Estimates, from a fitted model

Each compound, then its ML-estimated static permittivity
La2MgO6Pb | 22.2
Sr3Zn6Mo2Se2O19 | 10.6
Li3Zr3Gd3Ge4O20 | 14.6
La2MnMgO6 | 22.7
Cd2Si | 22.8
Pr2Ta2Ti2Ag2O13 | 80
CaCo0.92Al0.152Mg0.008Si1.92O6 (C2/c, no. 15) | 8.3
Pr4Ge2Te3O7 | 17.3
EuZrTaO6 | 27.1
Ba2CoGe2S7 | 9.5
CsSr(NH2)3 | 7.8
BaSm2Si3O10 | 10.8
Nd0.036La0.004Ce0.04MgBa1.92Ge2O7 | 8.8
Be0.64Mg0.36O | 8.7
TbIO | 11.5
RuPbO4 | 35.1
K2Mn2O18Te3Y6 | 13.1
TaTiGaO6 | 35.8
CaRu0.4Rh0.6O3 (Cmcm, no. 63) | 17.9
Cu4TmB3O10 (Cm) | 8.5
SrSi(GeTe3)3 | 16.1
Zn4La3Ga3MoO16 | 18.8
Sr5Ta2.4Nb1.6O15 | 34.0
LiLaMoWO8 | 11.9
Er1.7Dy0.3Fe4O9 | 20.0
K2B7H5O14 | 5.1
CuBSe0.8O1.2 | 8.6
Dy2MgHfS6 | 21.1
Ba2Sr2EuCu3S8 (P4/mmm) | 14.3
La0.95Nd0.05InO3 | 23.8
NaTaWO6 | 32.1
LaCaO3 | 23.8